Surrogate-model predictions.

ML-r2SCAN with HSE06 band edges run on calcium metagermanate garnet, Ca on the Ge site (CaGe), in the growth limit that most favours this defect (remark: further charges may be stable) finished: defect formation energy E^f for a mid-gap Fermi level = 2.65 eV
ML-r2SCAN with HSE06 band edges run on Zn2P2O7 (C2/m), Li on Zn's site (remark: further charges may be stable) finished: ε(0/-) − Ev = 1.34 eV